Estimates, from a fitted model

# ML-estimated band gap [eV]; ML-estimated modulus of compression [GPa]
AgTb₅Te₈ 0.9, 47.2
Cu$_2$GeMgTe$_4$ 1.0, 49.9
Rb0.6Cu0.4MgBiSe3 0.9, 33.1
GdFeMoS6 (P-31c) 1.1, 50.1
Bi$_4$KO$_{12}$Ta$_3$ 3.3, 99
Bi8Te7Se5 0.24, 39.7
Lu0.3Tb0.7VO4 3.6, 132
HoBiO3 2.9, 87
KTi₀.₄₇Mo₁.₅₃O₆ 3.1, 37.6
rhombohedral Ba$_3$I$_9$Rh$_2$Ru (#160) 1.1, 21.6
Na5Cu0.95Au0.05Se12 1.5, 23.0
Ba4Sb3Se8F 1.5, 33.4
BaPd(TeO3)2 2.2, 42.3
La$_{0.9}$Ce$_{0.1}$P$_3$O$_9$ 7.7, 66
La$_{4.9}$Ce$_{0.1}$As$_2$S$_9$Cl$_3$ 2.9, 49.0
AuFS 2.0, 28.9
Ge$_{0.01}$Te$_{0.02}$Pb$_{0.98}$Se$_{0.99}$ 0.21, 51
Gd$_2$GeO$_6$Zn 5.3, 164
KP$_2$RbSe$_8$ 2.3, 14.2
Cl$_9$Rb$_2$Ta$_3$ 1.4, 19.8
Ge$_{0.99}$Mn$_{0.01}$As$_2$H$_{16}$C$_6$I$_2$ 3.1, 8.9
Cl$_3$GaO$_9$ 6.7, 21.6
LaMg$_3$P$_3$ 1.1, 59
MoBr2O 1.5, 27.5